ML estimates for materials that may not exist.

We ran ML-r2SCAN on TaPd$_2$ deposited on GaN (10$\bar{1}$0) and found that its specific interfacial energy is 1.40 J/m^2.
When the (310) surface of Ni2O(SeO4) (I41/amd) is calculated with ML-r2SCAN, the ionization energy is 6.43 eV.
When Hf2Si on GaAs(001) is calculated with ML-r2SCAN, the specific interfacial energy is 0.53 J/m^2.
We ran ML-RPBE on the (01-15) surface of Zr2MnTe (R3m) and found that its energy of hydrogen adsorption with the revised Perdew–Burke–Ernzerhof (RPBE) functional is -0.85 eV.
We ran ML-r2SCAN on Zr$_3$Os$_2$Hg$_2$ (I4/mmm) and found that its shear modulus is 50 GPa.
When BaAgGePdSe4 (P3m1) is calculated with ML-HSE06, the predicted bandgap energy is 0.00 eV.
We ran ML-r2SCAN on LaPd2Cu3 (Cmmm) and found that its enthalpy of formation is -0.44 eV per atom.
We ran an ML model of the study of adsorption in HSE06 (starting from r2SCAN+rVV10's structures) on the (001) surface of KTlAg$_3$ (Cmcm) and found that its E$_{ad}$ of S using HSE06 is -0.86 eV.
When Sr$_2$Au$_2$Al (C2/c) is calculated with ML-r2SCAN, the shear modulus is 20.5 GPa.
When P-6m2 NbN(10-10) on I-42d AgInTe2(110) is calculated with ML-r2SCAN+rVV10 with HSE06 band edges (remark: this method failed a lab check), the n-type barrier height is 0.41 eV.
We ran ML-HSE06 on Ag$_2$HgTiS$_4$ (Pmn2$_1$) and found that its ε$_{inf}$ is 6.93.
We ran ML-HSE06 with spin–orbit coupling on AlAs0.875P0.125/In0.25Ga0.75As on GaAs(001) (remark: this method failed a lab check) and found that its conduction band offset of the second layer with respect to the first layer is -0.29 eV.
When VMn$_4$Ni$_{15}$ (P4/mmm) is calculated with ML-r2SCAN, the Drude plasma energy ħΩ_p is 3.30 eV.
When TaB$_2$ deposited on GaN (000$\bar{1}$) is calculated with ML-r2SCAN with HSE06 band edges (remark: this method failed a lab check), the n-type barrier height is 0.92 eV.
When Ca$_4$Zr$_8$Ni$_{27}$Ge$_9$ (P$\bar{3}$m1) is calculated with ML-r2SCAN, the predicted bandgap energy is 0.00 eV.
We ran ML-r2SCAN on ZrSi$_2$ deposited on AlAs (001) and found that its specific interfacial energy is 0.29 J/m^2.
When the (023) surface of Sc$_4$AlSe$_2$ (Cmcm) is calculated with ML-r2SCAN, the surface formation energy is 1.00 J/m^2.
When TmPd15In4 (I4/mmm) is calculated with ML-r2SCAN, the enthalpy of formation is -0.57 eV per atom.
We ran ML-r2SCAN on amorphous SiO2/HfO2 with an oxide layer of 75% Mg and 25% Li (remark: a learned potential made the glass; this method failed a lab check; the HfO2 is largely crystalline) and found that its threshold voltage shift ΔV$_{th}$ is -0.532 V.
We ran ML-r2SCAN on Na$_2$Gd$_3$VW$_4$O$_{20}$ (I$\bar{4}$) (remark: without LO-TO splitting) and found that its highest-frequency Γ mode without LO–TO splitting is 965 cm-1.
We ran ML-r2SCAN on the interface between HfMo and amorphous HfSiO$_4$ (remark: a learned potential made the glass) and found that its unrelaxed work of separation is 2.69 J/m^2.
We ran ML-r2SCAN+rVV10 with HSE06 band edges on the LaOF (100) [P4/nmm]/SiC (100) [F$\bar{4}$3m] heterointerface, fit 2 and found that its valence band offset of the film with respect to the substrate is -2.34 eV.
When IrGa2 (Fm-3m) is calculated with ML-r2SCAN, the room-temperature resistivity is 16.8 micro-ohm cm.
We ran ML-r2SCAN on Ac$_6$Lu$_4$Sc$_5$Al$_5$O$_{30}$ (P$\bar{1}$) and found that its electronic contribution to the dielectric constant from r2SCAN is 4.25.
When the interface between crystalline AgNi and amorphous ZrO$_2$, interfacial oxygen 4.5 nm⁻² is calculated with ML-r2SCAN (remark: a learned potential made the glass), the unrelaxed work of separation is 2.41 J/m^2.
We ran ML-HSE06 on C15H14Ru2OAs (P-1) and found that its predicted bandgap energy is 2.85 eV.
When migration of the silicon interstitial in Sb$_2$Si$_2$O$_7$ (C2/m) (ion charge: 2, path: the easiest) is calculated with ML-r2SCAN on a learned potential's paths, the migration barrier E$_m$ is 1.37 eV.
We ran ML-r2SCAN on VB deposited on CdSe (10$\bar{1}$0) and found that its specific interfacial energy is 2.03 J/m^2.
We ran ML-r2SCAN+rVV10 with HSE06 band edges on AlSb (110) [F$\bar{4}$3m] with a PaN (111) [Fm$\bar{3}$m] overlayer (remark: this method failed a lab check) and found that its n-type barrier height is 0.92 eV.
We ran ML-r2SCAN+rVV10 on Bi–Na–Si metallic glass (47 at.% Bi, 32 at.% Na and 21 at.% Si) (remark: a learned potential made the glass) and found that its formation energy per atom is -0.06 eV per atom.
When a-SiHfON (33.1 at.% Si, 3.7 at.% Hf, 42.3 at.% O and 20.9 at.% N) is calculated with ML-r2SCAN+rVV10 (remark: a learned potential made the glass), the dens. is 3.24 g/cm^3.
We ran ML-HSE06 on Cu$_3$GeO$_2$(PO$_4$)$_2$ (P2$_1$/m) and found that its predicted bandgap energy is 3.93 eV.